Estimates, from a fitted model

For each compound: ML-estimated band gap E_g [eV]; ML-estimated melting point [K]; ML-estimated highest Γ-point phonon frequency [cm⁻¹]; ML-estimated shear modulus [GPa]
SrAg2SnSe4 1.23 1111 236 14.3
MgMn2Te3 2.00 1325 239 15.5
Na2K0.99Rb0.01Sb 1.11 936 152 13.7
Rb0.4Tl0.6SbTe2 0.52 822 152 13.7
cubic Sr0.78Pb0.22Se (Fm-3m) 1.88 1819 139 27.9
Cu0.5286Ag0.3524Al5.544Se7.575 2.65 1361 452 19.9
B0.25Te0.75 0.89 799 616 12.8
Li4H2SO2 5.12 870 2651 17.7
Yb2S0.05Se0.95O2 2.53 1946 423 47.9
Sr2La3AlN2O5 3.06 1891 717 62
Li2O0.97Se0.03 6.56 1639 570 65
Pd0.4Pt0.6S2 0.75 1181 366 31.8
RbCd4In5Se12 1.70 1116 242 13.3
Mn2CoB2O6 3.75 1486 1300 54
Ga1.6Pd0.4O3 2.80 1705 759 73
Cs0.5Rb1.5SiSe4 2.36 894 500 7.8
Mo0.95W0.05Te2 0.88 1422 292 28.8
Ca2BrN 3.05 1735 425 40.9
trigonal SrCa2Sb1.95As0.05 (P-3m1) 1.63 1607 193 19.4
Mg0.5Li0.5Ga0.5Ge1.5N3 3.76 1721 852 87
V2Pb4S6O21 3.06 946 1202 21.3
Rb2.97Cs0.03ScCl6 5.38 992 317 8.9
CaSmSn2O6 4.13 2080 713 78
tetragonal K2P2CoO6.44S0.56 (P-421m) 3.50 1097 1153 20.5
Na0.97Li0.03YGe2O6 (C2/c) 5.23 1601 897 44.6
RbZn4Ga5Se12 2.42 1285 285 21.0
B3Pb9.25Ca0.75Br3O13 3.23 1057 1204 16.9
cubic Hg0.29Mg0.71Se (F-43m) 2.18 1386 304 16.0
BaSnHgSe4 2.21 1106 254 14.6
MgLu2Se3.6O0.4 2.67 1770 319 24.9
Sr2TiGeO6 3.18 2031 794 101
BaNaTeF 3.37 1311 244 18.0